# Machine-learning estimates for known or invented materials

an ML model of a dielectric-dependent hybrid + SOC run on K0.5Na0.5Ta0.75Nb0.25O3/LaScO3 on a (001) Ba0.5Pb0.5Hf0.25Sn0.75O3 substrate (remark: this method failed a lab check) finished: Ev(K0.5Na0.5Ta0.75Nb0.25O3) - Ev(LaScO3) = 0.20 eV
an ML model of a dielectric-dependent hybrid + SOC run on LaGaO3/AgSbO3 on a (001) SrTiO3 substrate (remark: this method failed a lab check) finished: Ev(LaGaO3) - Ev(AgSbO3) = -0.77 eV
an ML model of a dielectric-dependent hybrid + SOC run on NaTaO3/LaScO3 on a (001) SrTiO3 substrate (remark: this method failed a lab check) finished: Ev(NaTaO3) - Ev(LaScO3) = -0.36 eV
an ML model of a dielectric-dependent hybrid + SOC run on β-Al0.75In0.5Ga0.75O3/β-Al1.25In0.5Ga0.25O3 on β-In0.25Ga1.75O3(−201) (remark: this method failed a lab check) finished: Ev(β-Al0.75In0.5Ga0.75O3) - Ev(β-Al1.25In0.5Ga0.25O3) = 0.20 eV
an ML model of a dielectric-dependent hybrid + SOC run on NaTaxSb1−xO3 (x = 0.25)/LaAlO3 on a (001) KTaO3 substrate (remark: this method failed a lab check) finished: Ev(NaTa0.25Sb0.75O3) - Ev(LaAlO3) = -0.57 eV
an ML model of a dielectric-dependent hybrid + SOC run on BaSnxGe1−xO3 (x = 0.5)/KTaO3 on a (001) GdScO3 substrate (remark: this method failed a lab check) finished: Ev(BaSn0.5Ge0.5O3) - Ev(KTaO3) = 0.14 eV
an ML model of a dielectric-dependent hybrid + SOC run on SrxPb1−xHfO3 (x = 0.5)/BaSnxGe1−xO3 (x = 0.25) on a (001) BaHf0.75Ge0.25O3 substrate (remark: this method failed a lab check) finished: Ev(Sr0.5Pb0.5HfO3) - Ev(BaSn0.25Ge0.75O3) = 0.63 eV
an ML model of a dielectric-dependent hybrid + SOC run on β-AlLuxGa1−xO3 (x = 0.5)/β-Al0.25In0.25Ga1.5O3 on a (−201) β-Ga2O3 substrate (remark: this method failed a lab check) finished: Ev(β-AlLu0.5Ga0.5O3) - Ev(β-Al0.25In0.25Ga1.5O3) = -0.14 eV